Predictions of a model fitted to DFT for materials that may not exist (not simulated directly):

ML-r²SCAN predicts that largely disordered BeRu on top of a-ZrO<sub>2</sub>, with 2 O/nm² at the interface (remark: a learned potential made the glass) has an ideal work of separation with unrelaxed surfaces of 3.40 J m⁻².